Sample: Pb$_3$IBrCl$_3$. Known ML-estimated heat of formation: -1.0 eV/atom.
Sn$_2$Os, ML-estimated energy of formation: 0.10 eV per atom (RT)
- Rh$_4$PtS$_7$: ML-estimated formation enthalpy ~ -0.64 eV per atom
AgIO$_2$F$_2$? ML-estimated enthalpy of formation is -0.91 eV per atom.
The ML-estimated formation enthalpy of NaTl2WCl6 equals -1.30 eV/atom.